- Na(111)/PdTe(10-10) interface: ML-r2SCAN+rVV10 shortest nearest-neighbor distance across the interface 2.90 Å
- WSi2(001)/CaB2O4(101) interface: ML-r2SCAN+rVV10 shortest nearest-neighbor distance across the interface 1.70 Å